crystal, space group, method, specific heat at constant volume at 298 K [J/g·K]
Cd₄Te₃S, "P-4m2, tetragonal", ML-r²SCAN+rVV10, 0.223
AgNdPbSe₃, "Pnma, orthorhombic", ML-r²SCAN, 0.210